Rough figures, taken from calculations and perturbed at random

## ferroelectric orthorhombic hafnium(IV) oxide, N-on-O substitution next to H in an interstitial position
approximate HSE results
E_bind (isolated defects minus complex) for (N(O)-H(i))^{4+} formed from N(O)^{3+} + H(i)^{+}: -0.05 eV

## wurtzite GaN (space group P63mc), As on N's site next to interstitial N
approximate HSE results
remark: As_N–N_i(+3) has rearranged away from the named sites
(3+/+) thermodynamic transition level above the valence band edge: 0.96 eV